All values below are estimates from a machine-learned model of what the named method would give, not calculations or measurements. Some random noise has been added.

According to ML-estimated HSE06 hybrid DFT, the binding energy (drop in energy from two distant neutral defects to one neutral pair) for the Se monovacancy directly beside nickel occupying one W site in 1L-WSe2 equals about 1.94 eV.
For a system consisting of a defect pair of a Bi-on-O substitution and a N-on-O substitution in alpha-Al2O3, the ML-estimated HSE06 hybrid DFT E_bind for neutral defects (positive = bound) is 2.0 eV.
Our ML-estimated HSE06 hybrid DFT estimate of the pair binding energy (positive if bound) for neutral defects for a complex of H incorporated on the N sublattice and Br incorporated on the N sublattice in zinc-blende boron nitride is about 3.5 eV.
According to ML-estimated HSE06 hybrid DFT, the binding energy for neutral defects (positive means attraction) for the Pt_Mo–Mn_i center in 2H-molybdenum disulfide (P63/mmc) equals 1.7 eV.
Next is the nearest-neighbour configuration of the Mo vacancy and cadmium at a site normally held by Te in 1L-MoTe2 (remark: all defects neutral), where ML-estimated HSE06 hybrid DFT puts the pair binding energy at 1.8 eV.
With the ML-estimated HSE06 hybrid DFT functional, the binding energy of the complex (positive means attraction) for neutral pair from neutral constituents for As on O's site next to interstitial Nb in cubic Y2O3 (Ia-3) works out to 4.4 eV.
The Eb (neutral pair from neutral constituents, > 0 is attractive) for a nearest-neighbor Hfᵢ–Re_{Ti} pair in tetragonal strontium titanate (I4/mcm), according to ML-estimated HSE06 hybrid DFT, is about 2.7 eV.
With the ML-estimated HSE06 hybrid DFT functional, the pairing energy for neutral pair from neutral constituents (positive = bound) for a sulfur-for-oxygen substitution next to a vacant oxygen site in cubic Y<sub>2</sub>O<sub>3</sub> works out to 1.0 eV.
In this work, the E_b for neutral defects (positive means attraction) for O-site P next to Sc-site Ti in C-type scandium(III) oxide at the ML-estimated HSE06 hybrid DFT level is 2.9 eV.
The ML-estimated HSE06 hybrid DFT binding energy Eb (neutral defects, positive means attraction) for substitutional silver on the molybdenum site adjacent to scandium at an interstitial site (Ag_Mo–Sc_i) in molybdenite (MoS2) (P6_3/mmc) is 4.0 eV.
